Machine-learning estimates, not calculations

formula, space group, system, functional, remark, result
ferroelectric orthorhombic HfO2, -, Lu on Hf's site next to W on Hf's site, ML-HSE06, shallow levels aren't counted, ε(-1/-2) above the valence band maximum 4.98 eV
4H-SiC, P63mc, B atom occupying a C site next to N at a Si site, ML-estimated HSE06, -, "energy lowering upon pairing, B_C(-1) + N_Si(0) → B_C–N_Si(-1) 1.31 eV"
monoclinic ZrO2, -, Al_i in charge state -1, surrogate HSE06, -, migration barrier 2.17 eV
diamond cubic Si, Fd-3m, "vacancy of Si next to interstitial vanadium (V, which isn't a vacancy)", ML-predicted DFT-HSE06, -, complex binding energy (positive = bound) for V_Si[0] + vanadium_i[+1] → (V_Si–vanadium_i)[+1] 2.42 eV
theta-Al2O3, -, Hf substituting for Al immediately neighbouring a single Na atom replacing Al, ML-predicted HSE06, -, binding energy (positive if they attract) (between neutral defects) 5.23 eV
zinc-blende CdTe, F-43m, As on Te's site next to interstitial Ni, ML-estimated HSE06, -, Fermi-level-dependent binding energy at mid-gap 0.41 eV
GeO2, P42/mnm, "migration of interstitial Mn, rutile, charge +2", ML-estimated r2SCAN, -, diffusion barrier 0.47 eV
rhombohedral LaAlO3, -, Ga at a site normally held by La as a nearest neighbour of N substituting for O, estimated HSE06, -, binding energy of the pair in charge state +4 1.52 eV
zinc-blende GaAs, -, complex of a single Zn atom replacing Ga and one F atom in place of a host As atom at nearest-neighbour separation, ML-estimated HSE06, -, stabilization energy of the pair in F_As(+2) + Zn_Ga(-1) → F_As–Zn_Ga(+1) 1.11 eV
alpha-quartz SiO2, -, complex of one P atom in place of a host Si atom and an extra Li atom between lattice sites at nearest-neighbour separation, ML-HSE06, -, binding energy evaluated at the valence band's top -1.33 eV
zinc-blende InP, -, Fe-on-In substitution paired with one Zn atom in place of a host In atom at nearest-neighbour distance, ML-predicted HSE06, -, binding energy of the pair in charge state -2 -0.33 eV
"Hf0.5Zr0.5O2 in hafnia's polar orthorhombic form, with Hf and Zr in alternate (001) planes", -, Mg on Zr's site next to Zr on O's site, ML-HSE06, shallow levels aren't counted, +5/+4 thermodynamic level below the CBM 5.18 eV
MoS2, P63/mmc, "Te migration by the interstitial mechanism, bulk 2H, charge +2", ML-estimated r2SCAN, -, hopping barrier for long-range diffusion 1 eV
antiferrodistortive strontium titanium oxide, -, interstitial vanadium paired with Sc at the Sr position, ML-HSE06, shallow levels aren't counted, transition level ε(4+/3+) measured from the VBM 1.98 eV
GaSb, -, "vacancy-assisted Nb on Ga sites (with V_Ga) in the -1 charge state, zinc-blende", estimated r2SCAN, -, energy barrier for diffusion (excluding formation) 1.81 eV
GaP, -, "Mn interstitial in charge state +3, zinc-blende", ML-r2SCAN, -, diffusion barrier 1.12 eV